Learned estimates of DFT results for possibly hypothetical materials.

Nb2Fe3Si4 (space group Cmcm), Nb/Si site exchange, charge: 0 by ML-r2SCAN => formation energy of a pair of neighbouring anti-site defects 2.46 eV
tetragonal copper dialuminide (101) on a tetragonal AlInAs2(112) [zincblende (110)] substrate, coincidence cell 4 by ML-r²SCAN+rVV10 with HSE06 band edges (remark: this method failed a lab check) => n-SBH 0.51 eV
BaB4N5H (space group P21/c) by ML-r2SCAN => electron band mass 0.96 mₑ
90.3HfO2·7.2MgO·2.6Al2O3 glass by ML-r²SCAN with HSE06's shift (remark: a learned potential made the glass; this method failed a lab check) => predicted Tauc band gap 5.53 eV
La5Cu2O12 (space group C2/m) by ML-r2SCAN => free-carrier plasma frequency 0.89 eV
double perovskite OsBa2LiO6, V_O^0 center, oxygen chemical potential at its upper limit by ML-r2SCAN => defect formation enthalpy ΔH_f 2.47 eV
Zr2Ni on Ge(111) by ML-r2SCAN => energy per unit interface area -0.76 J/m2
Zn (space group P63/mmc), dilute Sc solute by ML-r2SCAN => solution energy relative to the elemental solute -0.84 eV